ML-r²SCAN+rVV10 gives PdMg6Ga2 (space group P-1) an estimated bandgap energy of 0.0 eV.
ML-r²SCAN gives tetragonal YTc2Ge2 (space group I4/mmm) an estimated bandgap energy of 0.0 eV.
ML-r²SCAN predicts that Gd2ZrAs2IrO13 (space group P-1) has an estimated bandgap energy of 0.6 eV.
ML-r²SCAN predicts that tetragonal V2FeGa7N10 (space group P-4m2) has an estimated bandgap energy of 0.0 eV.
ML-r²SCAN gives tetragonal dizirconium silicide (space group I4/mmm) an estimated bandgap energy of 0.0 eV.
ML-r²SCAN+U+rVV10 gives monoclinic Li2NiSnO4 (space group P2/m) an estimated bandgap energy of 2.9 eV.
ML-r²SCAN predicts that CaTa2CN2 (space group P63/mmc) has an estimated bandgap energy of 0.0 eV.
ML-r²SCAN+D4 predicts that tetragonal Cd5Hg3Sb (space group I4/mmm) has an estimated bandgap energy of 0.0 eV.
ML-r²SCAN gives hexagonal Zr2Ta3Rh (space group P6_3/mmc) an estimated bandgap energy of 0.0 eV.
ML-r²SCAN+rVV10 predicts that C9H10N2S (space group P-1) has an estimated bandgap energy of 2.9 eV.
ML-r²SCAN gives tetragonal Sr4Y4Lu5Pd2Au7 (space group I4mm) an estimated bandgap energy of 0.0 eV.
ML-r²SCAN+rVV10 gives tetragonal Ca9V4Bi9Pd4 (space group P4_2/mcm) an estimated bandgap energy of 0.0 eV.
ML-r²SCAN gives monoclinic DyNi3As2 (space group C2/m) (remark: 4f levels left out) an estimated bandgap energy of 0.0 eV.
ML-r²SCAN predicts that monoclinic Al2Ge (space group P2_1/m) has an estimated bandgap energy of 0.0 eV.
ML-r²SCAN+rVV10 gives orthorhombic CdBe2Te3 (space group Cmc2_1) an estimated bandgap energy of 2.4 eV.
ML-r²SCAN predicts that orthorhombic SrAuZn2Sn (space group Imm2) has an estimated bandgap energy of 0.0 eV.